Surrogate-model predictions

With ML-estimated r2SCAN+rVV10, we obtain for an Y$_{5}$Si$_{3}$(10$\bar{1}$0)/BaF$_{2}$(110) junction (remark: this method failed a lab check: work of separation) a work per unit area to separate the interface into two free surfaces of 1.07 J/m2. Calculations on a cubic C(110)/Si$_{2}$N$_{2}$O(110) junction with ML-estimated r2SCAN+rVV10 yield a work per unit area to separate the interface into two free surfaces of 2.68 J/m2. With ML-estimated r2SCAN+rVV10, we obtain for a Ru(0001)/TiRu(110) junction a work per unit area to separate the interface into two free surfaces of 5.15 J/m2. With ML-estimated r2SCAN+rVV10, we obtain for Pnma PtGe(001) on I41/a SrMoO4(001) (remark: this method failed a lab check: work of separation) a work per unit area to separate the interface into two free surfaces of 0.52 J/m2. With ML-estimated r2SCAN+rVV10, we obtain for a Cu(110)/TiAl(001) junction a work per unit area to separate the interface into two free surfaces of 4.09 J/m2. Calculations on Fd-3m LaMg2(100) on Fd-3m NdPt2(100) with ML-estimated r2SCAN+rVV10 yield a work per unit area to separate the interface into two free surfaces of 2.91 J/m2. Calculations on a FeNi(100)/B$_{6}$O(01$\bar{1}$2) junction with ML-estimated r2SCAN+rVV10 (remark: this method failed a lab check: work of separation) yield a work per unit area to separate the interface into two free surfaces of 3.46 J/m2. Calculations on a Fe$_{2}$B(101)/SrTl(100) junction with ML-estimated r2SCAN+rVV10 yield a work per unit area to separate the interface into two free surfaces of 2.27 J/m2. With ML-estimated r2SCAN+rVV10, we obtain for P63/mmc Zn(10-10) on Pm-3m NbRh3(100) a work per unit area to separate the interface into two free surfaces of 3.89 J/m2. With ML-estimated r2SCAN+rVV10, we obtain for a NbIr(101)/ZrSi$_{2}$(021) junction a work per unit area to separate the interface into two free surfaces of 3.8 J/m2. Calculations on a MoN(10$\bar{1}$1)/HfTe$_{5}$(021) junction with ML-estimated r2SCAN+rVV10 yield a work per unit area to separate the interface into two free surfaces of 1.36 J/m2. With ML-estimated r2SCAN+rVV10, we obtain for a Co$_{2}$MnSn(110)/PbF$_{2}$(110) junction (remark: this method failed a lab check: work of separation) a work per unit area to separate the interface into two free surfaces of 1.06 J/m2. With ML-estimated r2SCAN+rVV10, we obtain for a LiPb(01$\bar{1}$2)/MnPd(110) junction a work per unit area to separate the interface into two free surfaces of 1.94 J/m2. Calculations on a Li$_{2}$Te(111)/BeTe(100) junction with ML-estimated r2SCAN+rVV10 yield a work per unit area to separate the interface into two free surfaces of 0.5 J/m2. With ML-estimated r2SCAN+rVV10, we obtain for P63/mmc Ru(0001) on Fm-3m PrH2(111) a work per unit area to separate the interface into two free surfaces of 2.94 J/m2. Calculations on Immm V3B4(001) on Fm-3m Au(111) with ML-estimated r2SCAN+rVV10 yield a work per unit area to separate the interface into two free surfaces of 3.51 J/m2. With ML-estimated r2SCAN+rVV10, we obtain for P63/mmc MnBi(10-10) on P63/mmc Sc2O2S(0001) (remark: this method failed a lab check: work of separation) a work per unit area to separate the interface into two free surfaces of 0.25 J/m2. With ML-estimated r2SCAN+rVV10, we obtain for Fm-3m Co(111) on I213 Hg3S2Cl2(100) (remark: this method failed a lab check: work of separation) a work per unit area to separate the interface into two free surfaces of 2.24 J/m2. Calculations on a Bi(0001)/LaTe(100) junction with ML-estimated r2SCAN+rVV10 yield a work per unit area to separate the interface into two free surfaces of 0.7 J/m2. Calculations on a Ti$_{5}$Se$_{4}$(100)/CoPt(101) junction with ML-estimated r2SCAN+rVV10 yield a work per unit area to separate the interface into two free surfaces of 2.32 J/m2. Calculations on Y(0001)/B-ended W$_{2}$B(001) with ML-estimated r2SCAN+rVV10 (remark: this method has passed no lab check, and failed one on pairs that react) yield a reversible work per unit area to separate the interface into two free surfaces of 3.51 J/m2. Calculations on a Ti$_{2}$InN(0001)/hexagonal C(0001) junction with ML-estimated r2SCAN+rVV10 yield a work per unit area to separate the interface into two free surfaces of 1.85 J/m2. Calculations on Pm-3m NbRh3(110) on P63/mmc CuAlO2(10-10) with ML-estimated r2SCAN+rVV10 (remark: this method failed a lab check: work of separation) yield a work per unit area to separate the interface into two free surfaces of 1.53 J/m2. Calculations on a Ti$_{5}$Si$_{3}$(10$\bar{1}$1)/ZrB$_{12}$(110) junction with ML-estimated r2SCAN+rVV10 yield a work per unit area to separate the interface into two free surfaces of 4.7 J/m2. With ML-estimated r2SCAN+rVV10, we obtain for a Ta$_{3}$N$_{5}$(001)/BaCu$_{4}$S$_{3}$(010) junction a work per unit area to separate the interface into two free surfaces of 1.22 J/m2. With ML-estimated r2SCAN+rVV10, we obtain for a TbHg(111)/rhombohedral Ga$_{2}$O$_{3}$(10$\bar{1}$1) junction (remark: this method failed a lab check: work of separation) a work per unit area to separate the interface into two free surfaces of 3.34 J/m2. Calculations on a Mg$_{2}$Ge(111)/NaF(100) junction with ML-estimated r2SCAN+rVV10 yield a work per unit area to separate the interface into two free surfaces of 0.52 J/m2. With ML-estimated r2SCAN+rVV10, we obtain for a BiInO$_{3}$(110)/orthorhombic SrZrO$_{3}$(101) junction a work per unit area to separate the interface into two free surfaces of 1.51 J/m2. With ML-estimated r2SCAN+rVV10, we obtain for Na(110)/MgGa$_{2}$O$_{4}$(001) (remark: this method failed a lab check: a work of adhesion's change between two substrates) a reversible work per unit area to separate the interface into two free surfaces of 0.61 J/m2. With ML-estimated r2SCAN+rVV10, we obtain for a Nb(111)/Bi$_{4}$Se$_{3}$(0001) junction a work per unit area to separate the interface into two free surfaces of 2.88 J/m2. Calculations on a TiRu(111)/NiTe$_{2}$(0001) junction with ML-estimated r2SCAN+rVV10 yield a work per unit area to separate the interface into two free surfaces of 2.64 J/m2. Calculations on an YH$_{2}$(110)/ZrSiSe(001) junction with ML-estimated r2SCAN+rVV10 yield a work per unit area to separate the interface into two free surfaces of 1.31 J/m2.